Estimated by a model fitted to DFT

Formula  Symmetry  Case  Theory  Remark  Result
monoclinic ZnGaInO4  P2/m, No. 10  pair made of a Ge atom occupying a Ga lattice site and a Sr atom occupying an In lattice site, ordered alloy phase  surrogate HSE  -  binding energy of the complex ((Ge_Ga–Sr_In)^× formed from Ge_Ga^• + Sr_In′, > 0 is attractive) 0.34 eV
4H-SiC  -  pair made of an interstitial F atom and an interstitial N atom  estimated HSE  shallow levels aren't counted  (+/0) thermodynamic transition level above the valence band edge 0.92 eV
hexagonal La2O3  -  La-vacancy-assisted migration of La-site Lu, -3 charge state  estimated r²SCAN  -  migration barrier 1.87 eV
hexagonal BN  -  pair made of a B-on-N antisite and an interstitial F atom  ML-estimated HSE  -  binding energy of the complex ((B_N–F_i)^• formed from B_N^× + F_i^•, > 0 is attractive) 3.08 eV